formula	functional	remark	E-modulus [GPa]
amorphous B₂O₃-SiO₂-BaO (molar ratio 36.1:42.2:21.8)	ML-r2SCAN+rVV10	a learned potential made the glass	41.7